Estimates, from a fitted model

# ML-estimated Debye temperature Θ_D [K]; ML-estimated formation energy [eV/atom]; ML-estimated highest phonon frequency [cm-1]
SrMg₂Pd (No. 63) is 237, -0.43, 250
Ta₀.₁₄Mo₀.₈₆B₂ is 750, -0.44, 890
HoIPb₀.₀₄Pd₀.₉₆ (No. 189) is 163, -1.15, 200
LaCu₀.₃₅₈₉Ag₀.₆₁₁₁Sb₂ is 246, -0.80, 160
H₆C₇SIN₂F is 209, -0.06, 3200
V₃NO (No. 63) is 592, -1.41, 660
Au0.17Pd0.83Te2 is 206, -0.27, 180
FeAs₆Ge is 370, -0.13, 310
TiSc₁.₈₅₁₈La₀.₁₁₈₂ is 335, -0.09, 240
MgAg₂GeSe₂S₂ is 213, -0.59, 380
BaSb₂Ru₂ is 236, -0.53, 260
HgPr₂S₄ is 221, -1.77, 330
TaMn₆Ge₆ is 472, -0.23, 340
NaAl3 is 420, -0.04, 330
La₄Mn₂Al₀.₁₈₈In₀.₇₅₂Ge₄ is 253, -0.74, 270
AuSi₄ is 368, 0.03, 450
Na₅Pb₂O₆ is 333, -1.48, 530
SrPtIn is 198, -0.76, 170
RuGe₂ is 444, -0.27, 310
SrSbRe is 218, -0.40, 220
NdRuC2 is 403, -0.31, 1000
HfMo2S8 (P213) is 226, -0.77, 540
TbMg₃P₃ (No. 194) is 409, -1.07, 350
Nd₃(B₃Ru₄)₂ is 333, -0.44, 620